Estimates for ideal, clean interfaces

cubic HfIr3 (100) on cubic K2Te (110)
functional: ML-estimated r2SCAN+rVV10
remark: this method failed a lab check: work of separation
W_sep: 1.52 J m-2

monoclinic Pt3Si (11-1) on hexagonal Ru (0001)
functional: ML-estimated r2SCAN+rVV10
W_sep: 4.45 J m-2

Ni (111) in contact with YSi (111) (CrB structure)
functional: ML-estimated r2SCAN+rVV10
remark: this method has passed no lab check, and failed one on pairs that react
W_sep: 3.37 J m-2

tetragonal CuAl2 (101) on cubic YH2 (110)
functional: ML-estimated r2SCAN+rVV10
W_sep: 1.66 J m-2

P6/mmm YCo5(10-10) on P4/nmm NdOCl(001)
functional: ML-estimated r2SCAN+rVV10
remark: this method failed a lab check: work of separation
W_sep: 0.77 J m-2

In (101) in contact with ScN (001) (rock salt structure)
functional: ML-estimated r2SCAN+rVV10
remark: this method failed its lab check
W_sep: 0.86 J m-2

Fd-3m ZrMo2(111) on Fm-3m HgF2(100)
functional: ML-estimated r2SCAN+rVV10
remark: this method failed a lab check: work of separation
W_sep: 5.31 J m-2

Pm-3m NbO(100) on Fm-3m MgO(100)
functional: ML-estimated r2SCAN+rVV10
remark: this method failed a lab check: work of separation
W_sep: 2.33 J m-2

cubic ZrMo2 (100) on cubic CaO (100)
functional: ML-estimated r2SCAN+rVV10
remark: this method failed a lab check: work of separation
W_sep: 1.44 J m-2

cubic YB12 (111) on cubic Co (111)
functional: ML-estimated r2SCAN+rVV10
W_sep: 5.53 J m-2

cubic Cu3VSe4 (110) on cubic AlP (100)
functional: ML-estimated r2SCAN+rVV10
W_sep: 0.94 J m-2

tetragonal NbIr (100) on orthorhombic LaGaO3 (100)
functional: ML-estimated r2SCAN+rVV10
remark: this method failed a lab check: work of separation
W_sep: 3.1 J m-2